| crystal | space group | functional | hole mass [m_e] |
|---|---|---|---|
| monoclinic Cs2Te2O7 | C2/m | ML-r²SCAN | 5.4 |
| monoclinic PdSi4O9N2 | C2 | ML-r²SCAN+rVV10 | 10.5 |